# Output of a DFT surrogate for possibly hypothetical materials

| formula | method | remark | volumetric mass density [g/cc] |
|---|---|---|---|
| amorphous indium-silicon-selenium (28 at.% In, 11 at.% Si and 61 at.% Se) | ML-r2SCAN+rVV10 | a learned potential made the glass | 4.8 |
| amorphous Si88Al12 oxynitride with 63% N | ML-r2SCAN+rVV10 | a learned potential made the glass | 2.9 |
| a-Si-La-Ca-P-O (cation ratio Si:La:Ca:P = 48:33:10:9) | ML-r2SCAN+rVV10 | a learned potential made the glass | 4.0 |
| amorphous Zr74S19In7 oxide | ML-r2SCAN+rVV10 | a learned potential made the glass | 5.0 |
| a-Al25.6Hf9.1Si4.7O49.7N10.9 | ML-r2SCAN+rVV10 | a learned potential made the glass | 4.9 |
| amorphous Zn57Ni43 oxide | ML-r2SCAN+rVV10 | a learned potential made the glass | 5.6 |
| iron-cobalt-boron metallic glass (67 at.% Fe, 25 at.% Co and 8 at.% B) | ML-DFT-r2SCAN | a learned potential made the glass | 7.8 |
| cobalt-tantalum-germanium metallic glass (79 at.% Co, 8 at.% Ta and 13 at.% Ge) | ML-DFT-r2SCAN | a learned potential made the glass | 9.9 |
| amorphous Zr72Hf21Lu7 oxide | ML-r2SCAN+rVV10 | a learned potential made the glass | 6.6 |
| amorphous Ga9Sb5Te26Se60 | ML-r2SCAN+rVV10 | a learned potential made the glass | 5.0 |
| a-Hf19Al18.2O57.8N5 | ML-r2SCAN+rVV10 | a learned potential made the glass | 7.0 |
| a-Zn-Ge-Si-O (cation ratio Zn:Ge:Si = 61:34:5) | ML-r2SCAN+rVV10 | a learned potential made the glass | 4.9 |
| a-Sn-Ti-In-O (cation ratio Sn:Ti:In = 71:21:8) | ML-r2SCAN+rVV10 | a learned potential made the glass | 6.1 |
| amorphous silicon-tellurium (55 at.% Si and 45 at.% Te) | ML-r2SCAN+rVV10 | a learned potential made the glass | 4.0 |
| amorphous Ti64Ga24W12 oxide | ML-r2SCAN+rVV10 | a learned potential made the glass | 4.6 |
| amorphous niobium-germanium-tellurium (35 at.% Nb, 24 at.% Ge and 41 at.% Te) | ML-r2SCAN+rVV10 | a learned potential made the glass | 6.2 |
| a-Si21.2B10.8La9.6O29.2N29.2 | ML-r2SCAN+rVV10 | a learned potential made the glass | 3.7 |
| a-Ga25.8La14.2Sr4.4O37.8N17.8 | ML-r2SCAN+rVV10 | a learned potential made the glass | 5.6 |
| amorphous bismuth-arsenic-antimony-tellurium (12 at.% Bi, 20 at.% As, 7 at.% Sb and 61 at.% Te) | ML-r2SCAN+rVV10 | a learned potential made the glass | 5.8 |
| amorphous In87Ta13 oxide | ML-r2SCAN+rVV10 | a learned potential made the glass | 7.1 |
| amorphous Hf79Zr21 oxynitride with 50% N | ML-r2SCAN+rVV10 | a learned potential made the glass | 9.2 |
| a-In-Zn-W-Sn-O (cation ratio In:Zn:W:Sn = 52:18:16:14) | ML-r2SCAN+rVV10 | a learned potential made the glass | 6.8 |
| amorphous B46Ca32Al13Na9 oxide | ML-r2SCAN+rVV10 | a learned potential made the glass | 2.6 |
| amorphous germanium-antimony-tellurium-selenium (35 at.% Ge, 27 at.% Sb, 25 at.% Te and 13 at.% Se) | ML-r2SCAN+rVV10 | a learned potential made the glass | 5.5 |